{"formula": "cubic TcBe", "sg": "Pm-3m", "case": "(110) surface plane", "xc": "ML-RPBE", "RPBE adsorption energy of N [eV]": -1.1}
{"formula": "orthorhombic CaHfZr2N4", "sg": "Imma", "case": "(100) surface plane", "xc": "ML-r²SCAN", "r²SCAN adsorption energy of H2O [eV]": -0.9}
{"formula": "SrLaTiSi6Ni12Au", "sg": "Fmmm", "case": "(111) surface", "xc": "ML-RPBE", "E_ads of CO (RPBE) [eV]": -1.6}
{"formula": "triclinic Pd3Al2", "sg": "P-1", "case": "(100) surface plane", "xc": "ML-RPBE", "E_ads of OH (RPBE) [eV]": -0.5}
{"formula": "NbNiSc", "sg": "Pnma", "case": "(001) surface", "xc": "an ML model of the study of adsorption in HSE06+D4 (starting from r²SCAN's structures)", "ΔE_H* (HSE06+D4) [eV]": -1.2}
{"formula": "orthorhombic SrCa3BiAs2", "sg": "Pmc2_1", "case": "(110) surface plane", "xc": "ML-r²SCAN", "r²SCAN ΔE_ads(H) [eV]": -0.5}
{"formula": "tetragonal Nd2MoC2", "sg": "P4_2/mnm", "case": "(111) surface plane", "xc": "ML-r²SCAN", "r²SCAN ΔE_ads(H) [eV]": -1.2}
{"formula": "hexagonal Ti2OsC", "sg": "P6_3/mmc", "case": "(0001) surface plane", "xc": "an ML model of the study of adsorption in HSE06+D4 (starting from r²SCAN's structures)", "ΔE_H* (HSE06+D4) [eV]": -1.5}
{"formula": "monoclinic TiV40Ge7", "sg": "Cm", "case": "(010) surface plane", "xc": "ML-r²SCAN", "r²SCAN ΔE_ads(O) [eV]": -3.2}
{"formula": "tetragonal Hf7Sc4NbP8N4", "sg": "I4/mmm", "case": "(001) surface plane", "xc": "an ML model of the study of adsorption in HSE06 (starting from r²SCAN's structures)", "E_ads(H) from HSE06 [eV]": 0.3}
{"formula": "monoclinic K7OI4", "sg": "C2/m", "case": "(110) surface plane", "xc": "ML-RPBE", "RPBE adsorption energy of H [eV]": -0.3}
{"formula": "HfO2", "sg": "I41/amd", "case": "(114) surface", "xc": "ML-RPBE", "RPBE adsorption energy of N [eV]": 2.5}
{"formula": "orthorhombic Y6CeSi4Se3", "sg": "Cmmm", "case": "(100) surface plane", "xc": "ML-RPBE", "RPBE adsorption energy of S [eV]": -1.8}
{"formula": "hexagonal CaZrAg2Sb2", "sg": "P6_3/mmc", "case": "(0001) surface plane", "xc": "ML-r²SCAN", "r²SCAN ΔE_ads(S) [eV]": -1.9}
{"formula": "cubic Pd2Mn2O7", "sg": "Fd-3m", "case": "(111) surface plane", "xc": "an ML model of the study of adsorption in HSE06 (starting from r²SCAN's structures)", "E_ads(F) from HSE06 [eV]": 1.0}
{"formula": "orthorhombic Y3Mg2Os", "sg": "Cmmm", "case": "(001) surface plane", "xc": "ML-r²SCAN", "r²SCAN ΔE_ads(S) [eV]": -3.7}
{"formula": "Ca2AlSi2", "sg": "P4/mbm", "case": "(211) surface", "xc": "an ML model of the study of adsorption in HSE06 (starting from r²SCAN+rVV10's structures)", "E_ads(S) from HSE06 [eV]": -2.4}
{"formula": "orthorhombic AlNbO4", "sg": "Cmmm", "case": "(010) surface plane", "xc": "ML-r²SCAN", "r²SCAN ΔE_ads(Cl) [eV]": 0.8}
{"formula": "orthorhombic Sc2Se3", "sg": "Fddd", "case": "(010) surface plane", "xc": "an ML model of the study of adsorption in HSE06 (starting from r²SCAN's structures)", "E_ads(O) from HSE06 [eV]": 1.2}
{"formula": "orthorhombic Ca5Sn2Te2", "sg": "Cmce", "case": "(100) surface plane", "xc": "an ML model of the study of adsorption in HSE06 (starting from r²SCAN's structures)", "E_ads(H) from HSE06 [eV]": -0.2}
{"formula": "trigonal Hf2Tl2N", "sg": "P-3m1", "case": "(10-11) surface plane", "xc": "an ML model of the study of adsorption in HSE06+D4 (starting from r²SCAN's structures)", "ΔE_H* (HSE06+D4) [eV]": -0.6}
{"formula": "monoclinic Li6Zr2O7", "sg": "C2/c", "case": "(130) surface plane", "xc": "an ML model of the study of adsorption in HSE06 (starting from r²SCAN's structures)", "E_ads(H) from HSE06 [eV]": 1.0}
{"formula": "tetragonal Ni23MnSi8", "sg": "P4/mmm", "case": "(111) surface plane", "xc": "an ML model of the study of adsorption in HSE06 (starting from r²SCAN's structures)", "OH adsorption energy (HSE06) [eV]": -0.6}
{"formula": "rhombohedral CaAsO2", "sg": "R-3m", "case": "(10-14) surface plane", "xc": "an ML model of the study of adsorption in HSE06+D4 (starting from r²SCAN's structures)", "E_ads of NH3 (HSE06+D4) [eV]": -0.9}